Source of all values: a machine-learned model estimating the named method's output, not calculations or measurements. Some random noise has been added.

Surrogate HSE06 binding energy for a complex of interstitial Au and one Y atom in place of a host In atom at nearest-neighbour separation in zinc-blende InP (remark: all defects neutral): 1.1 eV.
The value we adopt for the surrogate HSE06 pair binding energy of diamond with one B atom in place of a host C atom sitting right next to a single Li interstitial (remark: all defects neutral) is about 5.6 eV.
In surrogate HSE06, the complex binding energy (sum of the two neutral formation energies minus that of the neutral pair) associated with one Zn atom in an interstitial position adjacent to a single vanadium interstitial in Si is 1.4 eV.
In surrogate r2SCAN, the best-site segregation energy (interface minus semiconductor interior) associated with a single Zn interstitial sitting between the Sr5Ge3 (relaxed from COD 8101451) film and the SiGe(001) surface (remark: an idealized interface) is -2.1 eV.
Q: What is the surrogate HSE06 defect-defect binding energy for silicon with Fe on the Si sublattice sitting right next to the C-on-Si substitution (remark: all defects neutral)? A: about 0.74 eV.
The predicted neutral-pair binding energy for Bi on the Sn sublattice with Ru at an interstitial site as its nearest neighbour in SnO, using surrogate HSE06, is 0.88 eV.
In the case of ZnTe (F-43m) with interstitial Sc sitting right next to Si on the Te sublattice, the neutral-pair binding energy from surrogate HSE06 is 3.05 eV.
The surrogate HSE06 functional places the binding energy (separated minus paired, all defects neutral) for Cd on the Si sublattice immediately neighbouring Bi at a site normally held by Si in SiGe, ordered as zinc blende (the real alloy is random) at 1.16 eV.
Within the surrogate r2SCAN approximation, the interfacial work of separation for HfC(110) (rock salt structure) coated with In(101), with an amount of Al equivalent to 1.27 ML at the boundary (remark: not checked against measurements) takes the value about 1.0 J/m2.
Result for one Ge atom in place of a host Si atom at the junction of Ti2AlN and Si(001) (remark: an idealized interface), surrogate r2SCAN level, solute segregation energy (energy with the dopant at its preferred interface site less that with it in the semiconductor): -0.04 eV.
This section concerns the Ag(001)/rutile-type MgF2(110) interface after the addition of S at a coverage of 1/2 ML (remark: this method failed a lab check: a work of adhesion's change between two substrates), whose work of separation in surrogate r2SCAN+rVV10 is 0.4 J/m².
The short answer is that the surrogate r2SCAN solute segregation energy (energy with the dopant at its preferred interface site less that with it in the semiconductor) for Sn substituting for Ge at the interface between RhGe and Ge(001) (remark: an idealized interface) is 0.0 eV.
The entry for the Ag(001)-on-C49-type TiSi2(111) interface carrying a sheet density of 7.8e14 F atoms per cm² (remark: not checked against measurements) records the surrogate r2SCAN relaxed work of separation as 0.3 J/m2.
Based on surrogate HSE06, the neutral binding energy (referenced to the two isolated neutral defects, positive if pairing is favoured) for the nearest-neighbour pair of the Sr_Si substitutional defect and Zn on the Ge sublattice in SiGe, ordered as zinc blende (the real alloy is random) is estimated at 1.5 eV.
Method: surrogate HSE06; property: neutral-state binding energy; structure: O substituting for C paired with the Mo-on-Si substitution at nearest-neighbour distance in 3C-SiC; value: 1.8 eV.
In this work, the interfacial segregation energy for an extra Ti atom between lattice sites at the interface between Ni2Ge and Si(110) (remark: an idealized interface) at the surrogate r2SCAN level is about -2.02 eV.
Surrogate r2SCAN+rVV10 relaxed work of separation for the Rh(111)/ZrO2(-111) (baddeleyite structure) stack with an amount of Al equivalent to 0.45 ML between the layers (remark: this method failed a lab check: a work of adhesion's change between two substrates): 1.57 J/m².
